a-Al2O3 covered by crystalline Nb3HfC4, with 2 interfacial O atoms per nm² by ML-DFT-r2SCAN (remark: a learned potential made the glass; this method failed a lab check) -> EWF 5.0 eV
a-HfSiO4 covered by crystalline AgHf, with 2 interfacial O atoms per nm² by ML-DFT-r2SCAN (remark: a learned potential made the glass; this method failed a lab check) -> EWF 3.9 eV
a-ZrO2 covered by YPt by ML-DFT-r2SCAN (remark: a learned potential made the glass; this method failed a lab check) -> EWF 3.6 eV
a-Al2O3 covered by Ba3Zr by ML-DFT-r2SCAN (remark: a learned potential made the glass; this method failed a lab check) -> EWF 3.3 eV
crystalline AuNi on amorphous ZrO2 by ML-DFT-r2SCAN (remark: a learned potential made the glass; this method failed a lab check) -> EWF 4.7 eV
a-Al2O3 covered by largely disordered TcZr by ML-DFT-r2SCAN (remark: a learned potential made the glass; this method failed a lab check) -> EWF 3.7 eV
crystalline W3MgN4 on amorphous SiO2 by ML-DFT-r2SCAN (remark: a learned potential made the glass; this method failed a lab check) -> EWF 4.1 eV
a-HfO2 covered by AlPb, with 4.5 interfacial O atoms per nm² by ML-DFT-r2SCAN (remark: a learned potential made the glass; this method failed a lab check) -> EWF 3.8 eV
a-ZrO2 covered by largely disordered Ni3Zr by ML-DFT-r2SCAN (remark: a learned potential made the glass; this method failed a lab check) -> EWF 3.8 eV
a-SiO2 covered by Co3Mg by ML-DFT-r2SCAN (remark: a learned potential made the glass; this method failed a lab check) -> EWF 3.4 eV
Ga3Lu on amorphous ZrO2 by ML-DFT-r2SCAN (remark: a learned potential made the glass; this method failed a lab check) -> EWF 3.7 eV
C3Ca on amorphous ZrO2 by ML-DFT-r2SCAN (remark: a learned potential made the glass; this method failed a lab check) -> EWF 3.6 eV
a-HfO2 covered by Nb3Ta, with 2 interfacial O atoms per nm² by ML-DFT-r2SCAN (remark: a learned potential made the glass; this method failed a lab check) -> EWF 3.8 eV
Hf3Ta on amorphous HfSiO4 by ML-DFT-r2SCAN (remark: a learned potential made the glass; this method failed a lab check) -> EWF 3.9 eV
crystalline Hf3Pd on amorphous HfSiO4 with 2 O/nm² between them by ML-DFT-r2SCAN (remark: a learned potential made the glass; this method failed a lab check) -> EWF 3.9 eV
a-Al2O3 covered by InOs by ML-DFT-r2SCAN (remark: a learned potential made the glass; this method failed a lab check) -> EWF 4.0 eV
a-ZrO2 covered by Hf3Cr, with 7 interfacial O atoms per nm² by ML-DFT-r2SCAN (remark: a learned potential made the glass; this method failed a lab check) -> EWF 3.5 eV
a-HfO2 covered by crystalline CdNb, with 7 interfacial O atoms per nm² by ML-DFT-r2SCAN (remark: a learned potential made the glass; this method failed a lab check) -> EWF 4.2 eV
a-Al2O3 covered by OsZr by ML-DFT-r2SCAN (remark: a learned potential made the glass; this method failed a lab check) -> EWF 3.6 eV
a-HfSiO4 covered by CoNi, with 7 interfacial O atoms per nm² by ML-DFT-r2SCAN (remark: a learned potential made the glass; this method failed a lab check) -> EWF 5.8 eV
a-HfSiO4 covered by IrTa by ML-DFT-r2SCAN (remark: a learned potential made the glass; this method failed a lab check) -> EWF 4.3 eV
a-ZrO2 covered by AlLa, with 2 interfacial O atoms per nm² by ML-DFT-r2SCAN (remark: a learned potential made the glass; this method failed a lab check) -> EWF 3.5 eV
a-Al2O3 covered by crystalline MoRu by ML-DFT-r2SCAN (remark: a learned potential made the glass; this method failed a lab check) -> EWF 4.4 eV
a-HfO2 covered by Al3Ti, with 4.5 interfacial O atoms per nm² by ML-DFT-r2SCAN (remark: a learned potential made the glass; this method failed a lab check) -> EWF 3.6 eV